{"formula": "AlxGa1−xSb (x = 0.25)/In0.3125Al0.4375Ga0.25Sb heterojunction, (001) orientation, at the in-plane lattice constant of In0.75Al0.25As", "xc": "ML-HSE06 with spin–orbit coupling", "remark": "this method failed a lab check", "band offset VBM(Al0.25Ga0.75Sb) − VBM(In0.3125Al0.4375Ga0.25Sb) [eV]": -0.03}
{"formula": "Ni with Si in solid solution (900 K)", "xc": "ML-r2SCAN meta-GGA", "grain-boundary segregation free energy ΔG_seg [eV]": -0.38}
{"formula": "Zn8TiLa3", "sg": "R3m", "xc": "ML-r2SCAN meta-GGA", "plasma frequency [eV]": 2.73}
{"formula": "MgNaK2Br5(010) slab", "sg": "Cmc21", "xc": "ML-r²SCAN+rVV10", "VBM depth below vacuum [eV]": 6.56}
{"formula": "Ti2Ga/O-terminated diamond(111) contact", "xc": "ML-r²SCAN with HSE06 band edges", "remark": "this method failed a lab check", "Ec − EF at the interface [eV]": 3.06}
{"formula": "kotoite-type trinickel diborate(210) slab", "case": "from the bulk band edges", "xc": "ML-HSE06 hybrid DFT", "VBM depth below vacuum [eV]": 7.25}
{"formula": "Im-3m Nb(100) on Pmn21 Cu2CdSiS4(010)", "xc": "ML-r²SCAN+rVV10", "remark": "this method failed a lab check", "separation work [J m-2]": 2.48}
{"formula": "lithium oxide bromide", "sg": "P4/n", "xc": "ML-r2SCAN meta-GGA", "CBM effective mass [m_e]": 0.44}
{"formula": "GaAs0.6875P0.25Sb0.0625/GaAs1−xPx (x = 0.375) heterojunction, (110) orientation, at the in-plane lattice constant of ZnSe", "xc": "ML-HSE06 with spin–orbit coupling", "remark": "this method failed a lab check", "band offset VBM(GaAs0.6875P0.25Sb0.0625) − VBM(GaAs0.625P0.375) [eV]": 0.13}
{"formula": "GaAgLa2Se5", "sg": "Cmc21", "case": "gallium-on-silver antisite (Ga_Ag)", "xc": "ML-r²SCAN+rVV10 with HSE06 band edges", "remark": "further charges may be stable", "transition level ε(+1/0) measured from the VBM [eV]": 1.14}
{"formula": "V3Si2", "sg": "P4/mbm", "case": "V/Si site exchange, charge: 0", "xc": "ML-r2SCAN meta-GGA", "site-exchange energy for two neighboring atoms [eV]": 3.31}
{"formula": "V2CrLi3Se6", "sg": "C2/m", "xc": "ML-HSE06 hybrid DFT", "estimated energy gap [eV]": 0.84}
{"formula": "AlMg2AgS4", "sg": "I-42m", "xc": "ML-r²SCAN and r²SCAN+rVV10", "electronic dielectric constant": 4.46}
{"formula": "Bi2MnSe2O", "sg": "P-3m1", "xc": "ML-r²SCAN+rVV10", "remark": "without LO-TO splitting", "highest-frequency Γ mode without LO–TO splitting [cm-1]": 390}
{"formula": "AlNi3Y3", "sg": "Pmma", "xc": "ML-r²SCAN+rVV10", "estimated energy gap [eV]": 0.00}
{"formula": "CdMn2SiO6", "sg": "R-3", "xc": "ML-HSE06 hybrid DFT", "low-frequency dielectric constant": 14.1}
{"formula": "Tl(0001)–FeB-structured TiB(210) interface", "xc": "ML-r²SCAN+rVV10", "remark": "this method failed a lab check", "ideal work of separation (W_sep) [J m-2]": 1.63}
{"formula": "WTiMg2O6", "sg": "R3", "xc": "ML-HSE06 hybrid DFT", "estimated energy gap [eV]": 1.21}
{"formula": "a-Al2O3 with a largely disordered BaRe metal gate", "xc": "ML-r2SCAN meta-GGA", "remark": "a learned potential made the glass", "unrelaxed W_sep [J m-2]": 2.56}
{"formula": "Li3SbSe4(230) slab", "sg": "Pmn21", "xc": "ML-r²SCAN+rVV10", "surface energy γ [J m-2]": 0.33}
{"formula": "magnesium selenate", "sg": "I41/a", "case": "magnesium-site vacancy (V_Mg)", "xc": "ML-HSE06 hybrid DFT", "remark": "further charges may be stable", "transition level ε(+1/0) measured from the VBM [eV]": 1.07}
{"formula": "Rb3Ge2I7", "sg": "I4/mmm", "xc": "ML-r²SCAN+rVV10", "heat of formation [eV atom⁻¹]": -1.01}
{"formula": "ErKTe2(10-14) slab", "sg": "R-3m", "case": "from the bulk band edges", "xc": "ML-HSE06 hybrid DFT", "remark": "4f levels left out", "VBM depth below vacuum [eV]": 4.83}
{"formula": "Y3LaI9F3(10-12) slab", "sg": "P63/mmc", "xc": "ML-r²SCAN+rVV10", "VBM depth below vacuum [eV]": 6.20}